A fitted model's guesses for materials that may not exist (not first-principles results)

With ML-r²SCAN with HSE06 band edges, we obtain for LaPt2 on O-terminated diamond(001) (remark: this method failed a lab check) an electron barrier of 4.08 eV.
Calculations on the interface between CoGa and ZnO(0001) with ML-r²SCAN with HSE06 band edges (remark: this method failed a lab check) yield an electron barrier of -0.07 eV.
Calculations on Er5Si3 on GaN(000-1) with ML-r²SCAN with HSE06 band edges (remark: this method failed a lab check; 4f levels left out) yield an electron barrier of 0.54 eV.
Calculations on the interface between Ti₂Pd and Si(111) with ML-r²SCAN with HSE06 band edges (remark: this method failed a lab check) yield an electron barrier of 0.31 eV.